Surrogate-model predictions for real and hypothetical materials (not calculations).

According to ML-rev-vdW-DF2, SrCa3In4S10 in P2_1 has a ΔHf of -1.4 eV per atom.
At the ML-r²SCAN+U level, the (100) surface of Ca2CoO4 in Pnma shows a surface energy of 0.9 J/m^2.
At the ML-r²SCAN+rVV10, without spin-orbit coupling, over all directions level, Bi2SiTeO8 in P-1 shows an electron effective mass m* of 0.8 m₀.
At the ML-r2SCAN level, Na2PdCl2F2 in Cmce shows a ΔHf of -2.0 eV per atom.
According to ML-HSE06+SOC, Al0.3125Ga0.6875Sb/GaP0.5625Sb0.4375 on GaAs(001) (remark: this method failed a lab check) has a conduction-band edge of GaP0.5625Sb0.4375 above that of Al0.3125Ga0.6875Sb of 0.2 eV.
According to ML-r²SCAN+rVV10 with HSE06 band edges, oxygen substituting for arsenic in Cd2ThSiAs4 in I-4 (at the defect's most favorable μ limit) (remark: further charges may be stable) has a midgap formation energy of 2.2 eV.
At the ML-PBEsol level, BiNbO4 in C2/c shows a static relative permittivity of 70.
At the ML-r2SCAN level, ScBe2(11-20) surface in P6/mmm shows a surface energy of 1.9 J/m^2.
At the ML-r2SCAN level, non-crystalline Fe0.8B0.16Sb0.04 (remark: a learned potential made the glass; the modulus is about 15% above a fully relaxed glass's) shows a Young's modulus of 151 GPa.
At the ML-r²SCAN with HSE06 band edges level, a Ta3Sn/In2AsP(001) Schottky junction (remark: this method failed a lab check) shows an n-SBH of 0.0 eV.
According to ML-r²SCAN+rVV10, C2/c Cu6Sn5(001) on Pnnm OsSb2(101) (remark: this method failed a lab check) has an ideal work of separation of 1.9 J/m^2.
At the ML-r2SCAN level, Fe8In(21-31) surface in R-3 shows a surface energy of 2.1 J/m^2.
According to ML-r2SCAN, Y3Hf6Sc4Ta2N8 in Cm has a ΔHf of -1.4 eV per atom.
At the ML-r2SCAN level, the (041) surface of Ta4V2Ge3C3 in C2/c shows a work function φ of 4.0 eV.
At the ML-r2SCAN level, Tl3BS3 in P21/m shows a ΔHf of -0.5 eV per atom.
According to ML-r2SCAN, V48NiSi15 in P1 has a predicted band gap Eg of 0.0 eV.